Surrogate-model predictions

Calculations on P6/mmm ThNi2(0001) on R3c Ag3AsS3(11-20) with surrogate r2SCAN+rVV10 (remark: this method failed a lab check: work of separation) yield a work of separation W$_{sep}$ of 2.4 J/m^2.
Calculations on V$_3$S (110) (I$\bar{4}$2m)/MoSi$_2$ (110) (I4/mmm) with surrogate r2SCAN+rVV10 yield a work of separation W$_{sep}$ of 3.7 J/m^2.
Calculations on Pnnm CrB4(001) on P-31m PbSb2O6(10-11) with surrogate r2SCAN+rVV10 (remark: this method failed a lab check: work of separation) yield a work of separation W$_{sep}$ of 2.2 J/m^2.
With surrogate r2SCAN+rVV10, we obtain for Pmmn Cu3Al(100) on I4/mmm TaNi2(110) a work of separation W$_{sep}$ of 4.1 J/m^2.
Calculations on P6/mmm NbAu2(11-20) on Cmcm YGe(001) with surrogate r2SCAN+rVV10 yield a work of separation W$_{sep}$ of 2.6 J/m^2.
Calculations on NiAl (110) (Pm$\bar{3}$m)/Hf (10$\bar{1}$0) (P6$_3$/mmc) with surrogate r2SCAN+rVV10 yield a work of separation W$_{sep}$ of 3.6 J/m^2.
Calculations on Fm-3m CoSi2(111) on P6/mmm BaAg5(0001) with surrogate r2SCAN+rVV10 yield a work of separation W$_{sep}$ of 2.1 J/m^2.
Calculations on Os (0001) bonded to YOF (0001) with surrogate r2SCAN+rVV10 (remark: this method failed a lab check: a work of adhesion's change between two substrates) yield a work of separation W$_{sep}$ of 0.7 J/m^2.
Calculations on Fddd SrN6(001) on Cmcm BaPdS2(110) with surrogate r2SCAN+rVV10 yield a work of separation W$_{sep}$ of 0.4 J/m^2.
With surrogate r2SCAN+rVV10, we obtain for Ni (110) (Fm$\bar{3}$m)/Ni$_3$Ge (111) (Pm$\bar{3}$m) a work of separation W$_{sep}$ of 3.7 J/m^2.
With surrogate r2SCAN+rVV10, we obtain for NiB (111) (Cmcm)/Nb$_3$B$_2$ (100) (P4/mbm) a work of separation W$_{sep}$ of 4.2 J/m^2.
Calculations on Ir$_2$Si (001) (Pnma)/VNi$_3$ (112) (I4/mmm) with surrogate r2SCAN+rVV10 yield a work of separation W$_{sep}$ of 4.4 J/m^2.
Calculations on CoSi$_2$ (111) (Fm$\bar{3}$m)/PbI$_2$ (0001) (P6$_3$mc) with surrogate r2SCAN+rVV10 (remark: this method failed a lab check: work of separation) yield a work of separation W$_{sep}$ of 0.3 J/m^2.
Calculations on HgF$_2$ (110) (Fm$\bar{3}$m)/CdP$_2$ (100) (Pna2$_1$) with surrogate r2SCAN+rVV10 yield a work of separation W$_{sep}$ of 1.4 J/m^2.
Calculations on Cd (0001) (P6$_3$/mmc)/Au (111) (Fm$\bar{3}$m) with surrogate r2SCAN+rVV10 yield a work of separation W$_{sep}$ of 1.8 J/m^2.
Calculations on ZrW$_2$ (100) (Fd$\bar{3}$m)/MnAs (10$\bar{1}$0) (P6$_3$/mmc) with surrogate r2SCAN+rVV10 yield a work of separation W$_{sep}$ of 3.2 J/m^2.
Calculations on RuAl (110) bonded to Si-terminated Mo$_3$Si (110) with surrogate r2SCAN+rVV10 (remark: this method has passed no lab check, and failed one on pairs that react) yield a work of separation W$_{sep}$ of 4.2 J/m^2.
Calculations on Li$_2$Te (110) (Fm$\bar{3}$m)/BaTiO$_3$ (110) (P4mm) with surrogate r2SCAN+rVV10 yield a work of separation W$_{sep}$ of 0.8 J/m^2.
Calculations on TiH$_2$ (101) (I4/mmm)/TiO$_2$ (101) (P4$_2$/mnm) with surrogate r2SCAN+rVV10 (remark: this method failed a lab check: work of separation) yield a work of separation W$_{sep}$ of 1.8 J/m^2.